However they are worded, all statements below give machine-learned estimates of the named method's results, not calculations or measurements. Some random noise has been added.

Estimated defect-pair binding energy for the Cu_Sn substitutional defect immediately neighbouring an interstitial Co atom in SnO2 (remark: all defects neutral) (ML-HSE06): 3.7 eV.
For reference, the ML-HSE06 neutral complex binding energy for the W monovacancy and H on the S sublattice on neighbouring sites in bulk 2H-WS2 is 1.7 eV.
The ML-HSE06 prediction for the neutral binding energy (referenced to the two isolated neutral defects, positive if pairing is favoured) of SiGe (F-43m) with interstitial Sc sitting right next to Cd occupying one Ge site is 2.46 eV.
Turning to a pair of adjacent defects in SiGe comprising Li on the Si sublattice and a single Ru interstitial, the ML-HSE06 pair binding energy (neutral charge states, negative if unbound) amounts to about 2.58 eV.
The value we adopt for the ML-HSE06 defect binding energy (pair and separate parts all uncharged, positive means bound) of interstitial Sc with the Ag_Ti substitutional defect as its nearest neighbour in anatase TiO2 is about 5.66 eV.
For Hf (hcp) on Ge(110) with interstitial Zr at the interface (remark: an idealized interface), the segregation energy per atom (most stable interface position minus a position inside the semiconductor) expected from ML-r2SCAN is -3.4 eV.
In the case of the Na_Si substitutional defect next to one Mn atom in an interstitial position in Si, the neutral-state binding energy from ML-HSE06 is 2.0 eV.
The total binding energy (energy released on assembling the neutral cluster from isolated neutral defects) obtained with ML-HSE06 for a vacancy whose nearest neighbours include two Bi and one C in silicon is 4.4 eV.
If you need the work of separation (relaxed separated slabs minus the joined interface, per unit area, with the impurity on its preferred side) for the Ir(001)/Pd2Si(0001) (Fe2P structure) interface after the addition of 3.7 C atoms per square nanometre (remark: not checked against measurements), ML-r2SCAN gives 2.6 J/m2.
The ML-r2SCAN data give the work of separation (relaxed separated slabs minus the joined interface, per unit area, with the impurity on its preferred side) for Nb(110) on rock salt-type TiN(110) with 6.8e14 B atoms per square centimetre trapped beneath the film (remark: not checked against measurements) as about 4.0 J/m².
In the case of a single Sn3AlV defect in silicon, the total binding energy (neutral cluster relative to all its separate neutral parts, positive if bound) from ML-HSE06 is 3.50 eV.
